A fitted model's guesses for possibly hypothetical materials (not first-principles results):

With ML-r2SCAN+rVV10, we obtain for a-Zr0.45Al0.29Bi0.26O1.72 (remark: a learned potential made the glass) a formation energy of -3.0 eV/atom. With ML-r2SCAN+rVV10, we obtain for a-Se0.74Sb0.18Y0.08 (remark: a learned potential made the glass) a formation energy of -0.3 eV/atom. Calculations on amorphous titanium zinc silicon oxynitride (Ti0.6Zn0.23Si0.17O0.708N0.708) with ML-r2SCAN+rVV10 (remark: a learned potential made the glass) yield a formation energy of -2.1 eV/atom. With ML-r2SCAN+rVV10, we obtain for a-Y0.6Al0.4O0.67N0.55 (remark: a learned potential made the glass) a formation energy of -2.6 eV/atom. Calculations on a-Te0.5As0.35Ge0.15 with ML-r2SCAN+rVV10 (remark: a learned potential made the glass) yield a formation energy of 0.1 eV/atom. With ML-r2SCAN+rVV10, we obtain for amorphous Si62Ge20Al13B5 oxide (remark: a learned potential made the glass) a formation energy of -2.7 eV/atom. With ML-r2SCAN+rVV10, we obtain for amorphous silicon magnesium oxynitride (Si0.76Mg0.24O1.533N0.152) (remark: a learned potential made the glass) a formation energy of -2.8 eV/atom. Calculations on amorphous aluminum hafnium oxynitride (Al0.63Hf0.37O1.225N0.306) with ML-r2SCAN+rVV10 (remark: a learned potential made the glass) yield a formation energy of -3.0 eV/atom. Calculations on amorphous Ti54Ni46 oxide with ML-r2SCAN+rVV10 (remark: a learned potential made the glass) yield a formation energy of -2.7 eV/atom. With ML-r2SCAN+rVV10, we obtain for a-Zr0.37W0.32In0.31O2.17 (remark: a learned potential made the glass) a formation energy of -2.6 eV/atom. Calculations on amorphous P34Te27Ca20Al19 oxide with ML-r2SCAN+rVV10 (remark: a learned potential made the glass) yield a formation energy of -2.4 eV/atom. With ML-r2SCAN+rVV10, we obtain for amorphous As37Ge21S42 (remark: a learned potential made the glass) a formation energy of -0.1 eV/atom. With ML-r2SCAN+rVV10, we obtain for a-Se0.55Ge0.21Te0.15Sb0.09 (remark: a learned potential made the glass) a formation energy of -0.1 eV/atom. With ML-r2SCAN+rVV10, we obtain for a-Al0.57Ta0.24Hf0.19O1.84 (remark: a learned potential made the glass) a formation energy of -3.3 eV/atom. Calculations on a-N0.77F0.23 (density 2.341 g/cm³) with ML-r2SCAN+rVV10 (remark: a learned potential made the glass) yield a formation energy of -0.4 eV/atom. Calculations on a-Se0.66In0.34 with ML-r2SCAN+rVV10 (remark: a learned potential made the glass) yield a formation energy of -0.5 eV/atom. With ML-DFT (r2SCAN), we obtain for amorphous Co74Nb15P11 (remark: a learned potential made the glass) a formation energy of -0.1 eV/atom. Calculations on amorphous Hf81B17P2 with ML-DFT (r2SCAN) (remark: a learned potential made the glass) yield a formation energy of -0.1 eV/atom. With ML-r2SCAN+rVV10, we obtain for a-C0.51Hf0.29N0.12H0.08 (density 2.419 g/cm³) (remark: a learned potential made the glass) a formation energy of -0.5 eV/atom. Calculations on a-Al0.41In0.37W0.22O1.83 with ML-r2SCAN+rVV10 (remark: a learned potential made the glass) yield a formation energy of -2.5 eV/atom. Calculations on Pt0.72W0.14Si0.14 metallic glass (density 2.455 g/cm³) with ML-r2SCAN+rVV10 (remark: a learned potential made the glass) yield a formation energy of -0.3 eV/atom. With ML-DFT (r2SCAN), we obtain for Ni-Zr metallic glass (10 at.% Zr, balance Ni) (remark: a learned potential made the glass) a formation energy of -0.1 eV/atom. Calculations on a-As0.39Te0.34Si0.27 with ML-r2SCAN+rVV10 (remark: a learned potential made the glass) yield a formation energy of 0.1 eV/atom. With ML-r2SCAN+rVV10, we obtain for a-Te0.47Ge0.32Al0.21 (remark: a learned potential made the glass) a formation energy of -0.1 eV/atom.